ML-r²SCAN with HSE06 band edges predicts that a F_O center in LaSiBO5 [P31, no. 144] (remark: further charges may be stable) has a donor level (+1/0) above Ev of 5.54 eV.